Estimates, from a fitted model

# ML-estimated lattice constant a [angstroms]; ML-estimated incompressibility [GPa]; ML-estimated coefficient of linear thermal expansion [10⁻⁶/K]; ML-estimated thermal conductivity κ [W/(m K)]; ML-estimated highest zone-centre phonon frequency [wavenumbers]
tetragonal Y<sub>26</sub>In<sub>9</sub>Ni<sub>8</sub> (P4/mbm), 9.49, 58, 13.6, 4.67, 200
KN2Ta (Fd-3m), 6.53, 76, 13.8, 6.1, 910
hexagonal Br<sub>3</sub>FeY<sub>10</sub> (P6<sub>3</sub>/mmc), 10.18, 47.0, 14.6, 0.92, 190
tetragonal Ce<sub>2.4</sub>La<sub>1.6</sub>Si<sub>2</sub>S<sub>3</sub>O<sub>7</sub> (I4<sub>1</sub>/amd), 7.54, 109, 8.9, 2.29, 830
cubic Lu<sub>3</sub>Bi<sub>3</sub>Sb<sub>4</sub> (I-43d), 7.10, 61, 14.1, 9.3, 150
tetragonal CaCo<sub>1.4175</sub>Ir<sub>0.4725</sub>Sb<sub>0.8</sub>As<sub>1.2</sub> (I4/mmm), 4.267, 74, 14.2, 9.8, 300
CaFe3Si (I4/mmm), 4.986, 95, 13.7, 6.9, 370
trigonal Fe<sub>1.92</sub>Co<sub>0.08</sub>N<sub>0.658</sub>C<sub>0.262</sub> (P-31m), 5.141, 181, 16.3, 5.6, 820
Y4MgRu (F-43m), 13.43, 60, 12.1, 1.16, 240
N3RbZn4 (P4/mmm), 4.200, 80, 18.1, 4.35, 560
hexagonal ErAgMn (P6<sub>3</sub>mc), 6.48, 76, 13.8, 8.1, 200
tetragonal GdSi<sub>2</sub>Zn<sub>2</sub> (I4/mmm), 4.149, 85, 14.0, 21.3, 360
hexagonal Ti<sub>5.108</sub>Si<sub>2.165</sub>Al<sub>0.6979</sub>Sb<sub>0.0291</sub> (P6<sub>3</sub>/mcm), 7.62, 130, 10.5, 10.7, 440
cubic Yb<sub>3</sub>Ga<sub>2</sub>Bi<sub>3</sub>O<sub>12</sub> (Ia-3d), 12.44, 116, 8.0, 2.44, 730
tetragonal RbYb(FeAs)<sub>4</sub> (P4/mmm), 3.836, 55, 19.6, 2.64, 310
tetragonal LaNi<sub>2</sub>Ge<sub>0.23</sub>P<sub>1.77</sub> (I4/mmm), 4.517, 119, 15.1, 12.3, 340